Estimates, from a fitted model

Columns: ML-estimated Debye temperature Θ_D [K]; ML-estimated formation energy [eV atom⁻¹]; ML-estimated highest phonon frequency ω_max [cm⁻¹]; ML-estimated bulk modulus [gigapascals]; ML-estimated thermal conductivity [W/(m K)]
SmBiSeSO: 217 -1.8 443 68 1.23
lithium nickel hydride (Li4NiH6): 610 -0.32 1487 35 26.5
Er5Co4Ge14: 317 -0.56 295 110 11.3
SbCu0.5Ru0.5: 258 -0.21 244 110 11.7
AuPrSi: 258 -0.9 293 100 7.8
Ti3Si0.2Sn0.8C2: 648 -0.9 675 170 33.6
intermetallic Er0.9Ca3.1Bi3: 195 -1.0 201 42 1.18
intermetallic LuCdNi4: 314 -0.36 296 150 27.8
Ag2BaS2Se2Sn (#154): 173 -0.9 332 36 0.435
Ni0.99Cu0.01S: 379 -0.50 341 110 14.0
calcium germanide (Ca3Ge7): 321 -0.44 266 55 8.8
TiRhSn: 304 -0.67 244 130 4.44
BaCu2S2SnTe2: 216 -0.78 324 44 0.81
intermetallic Hf0.14Zr0.86Zn2 (#227): 326 -0.39 269 110 18.7
intermetallic Ag3Ni7: 331 0.10 272 150 69
AlSiPd: 367 -0.57 375 140 28.9